Surrogate-model predictions

1. trigonal SnS2(0001)/orthorhombic Cu3AsS4(010) interface: ML-estimated r2SCAN+rVV10 work per unit area to separate the interface into two free surfaces 0.35 J/m²
2. tetragonal TiSb2(112)/monoclinic Pt3Si(11-1) interface: ML-estimated r2SCAN+rVV10 work per unit area to separate the interface into two free surfaces 2.6 J/m²
3. hexagonal Al5C3N(0001)/zircon-type HfSiO4(100) interface: ML-estimated r2SCAN+rVV10 work per unit area to separate the interface into two free surfaces 1.1 J/m²
4. P63mc MoN(11-20) on R-3m Ba3P2O8(0001): ML-estimated r2SCAN+rVV10 (remark: this method failed a lab check: work of separation) work per unit area to separate the interface into two free surfaces 1.29 J/m²
5. tetragonal MgF2(110)/cubic BaZrO3(110) interface: ML-estimated r2SCAN+rVV10 work per unit area to separate the interface into two free surfaces 0.94 J/m²
6. cubic HfW2(111)/cubic PtSn2(110) interface: ML-estimated r2SCAN+rVV10 work per unit area to separate the interface into two free surfaces 3.3 J/m²
7. P-3m1 PtSe2(0001) on P4/nmm SrTiN2(001): ML-estimated r2SCAN+rVV10 (remark: this method failed a lab check: work of separation) work per unit area to separate the interface into two free surfaces 0.66 J/m²
8. B2 NdHg(110)/tetragonal Cu2HgGeS4(110) interface: ML-estimated r2SCAN+rVV10 (remark: this method failed a lab check: work of separation) work per unit area to separate the interface into two free surfaces 2.27 J/m²
9. hexagonal Co(10-10)/orthorhombic ZrGe2(021) interface: ML-estimated r2SCAN+rVV10 work per unit area to separate the interface into two free surfaces 2.88 J/m²
10. cubic Tl2PtCl6(110)/tetragonal MnF2(100) interface: ML-estimated r2SCAN+rVV10 work per unit area to separate the interface into two free surfaces 0.3 J/m²
11. cubic ScSe(100)/cubic Cu3Au(110) interface: ML-estimated r2SCAN+rVV10 work per unit area to separate the interface into two free surfaces 1.59 J/m²
12. body-centered cubic Li(100)/orthorhombic PtSi(100) interface: ML-estimated r2SCAN+rVV10 work per unit area to separate the interface into two free surfaces 2.52 J/m²
13. hexagonal Zr5Al3C(0001)/rhombohedral RbHoSe2(0001) interface: ML-estimated r2SCAN+rVV10 (remark: this method failed a lab check: work of separation) work per unit area to separate the interface into two free surfaces 0.88 J/m²
14. Pm-3n Nb3Pt(110) on P63/mmc Zn(10-10): ML-estimated r2SCAN+rVV10 work per unit area to separate the interface into two free surfaces 3.55 J/m²
15. cubic SrMg(100)/cubic Laves phase LuIr2(100) interface: ML-estimated r2SCAN+rVV10 work per unit area to separate the interface into two free surfaces 3.01 J/m²
16. cubic ScPt3(110)/perovskite Ti3AlN(100) interface: ML-estimated r2SCAN+rVV10 work per unit area to separate the interface into two free surfaces 4.98 J/m²
17. hexagonal Mg(0001)/tetragonal SnO(001) interface: ML-estimated r2SCAN+rVV10 (remark: this method failed a lab check: work of separation) work per unit area to separate the interface into two free surfaces 0.36 J/m²
18. hexagonal Nb2GaC(10-10)/face-centered cubic Pd(111) interface: ML-estimated r2SCAN+rVV10 work per unit area to separate the interface into two free surfaces 3.27 J/m²
19. P63/mmc Lu(10-11) on P-6m2 TaN(10-11): ML-estimated r2SCAN+rVV10 work per unit area to separate the interface into two free surfaces 3.29 J/m²
20. orthorhombic PtSi(100)/hexagonal ScB2(10-11) interface: ML-estimated r2SCAN+rVV10 work per unit area to separate the interface into two free surfaces 3.14 J/m²
21. perovskite Ti3AlN(110)/orthorhombic CaCl2(110) interface: ML-estimated r2SCAN+rVV10 (remark: this method failed a lab check: work of separation) work per unit area to separate the interface into two free surfaces 0.79 J/m²
22. cubic PtSn2(111)/cubic ZnSe(111)B interface: ML-estimated r2SCAN+rVV10 (remark: this method failed a lab check: work of separation) work per unit area to separate the interface into two free surfaces 0.89 J/m²
23. orthorhombic CoB(210)/tetragonal SnF4(001) interface: ML-estimated r2SCAN+rVV10 (remark: this method failed a lab check: work of separation) work per unit area to separate the interface into two free surfaces 0.57 J/m²
24. B2 NdCd(110)/hexagonal Mo2GaC(10-10) interface: ML-estimated r2SCAN+rVV10 work per unit area to separate the interface into two free surfaces 2.08 J/m²
25. M-LiTa3O8(110)/cubic antiperovskite Sr3BiN(110) interface: ML-estimated r2SCAN+rVV10 work per unit area to separate the interface into two free surfaces 1.23 J/m²
26. TiO2(100) (P4_2/mnm)/rhombohedral RbErS2(10-14) interface: ML-estimated r2SCAN+rVV10 work per unit area to separate the interface into two free surfaces 0.66 J/m²
27. orthorhombic PtSi(011)/cubic Fe(110) interface: ML-estimated r2SCAN+rVV10 work per unit area to separate the interface into two free surfaces 3.36 J/m²
28. hexagonal Ta4AlC3(0001)/orthorhombic ZrTe5(021) interface: ML-estimated r2SCAN+rVV10 work per unit area to separate the interface into two free surfaces 2.21 J/m²
29. cubic ZrRu(110)/trigonal PtSe2(0001) interface: ML-estimated r2SCAN+rVV10 work per unit area to separate the interface into two free surfaces 2.22 J/m²
30. tetragonal Sn(100)/NaCl-type InTe(110) interface: ML-estimated r2SCAN+rVV10 work per unit area to separate the interface into two free surfaces 0.72 J/m²
31. hexagonal Ti(0001)/tetragonal Cu2CdSiTe4(001) interface: ML-estimated r2SCAN+rVV10 (remark: this method failed a lab check: work of separation) work per unit area to separate the interface into two free surfaces 2.48 J/m²
32. D03 Fe3Si(111)/orthorhombic SrSn(010) interface: ML-estimated r2SCAN+rVV10 work per unit area to separate the interface into two free surfaces 1.59 J/m²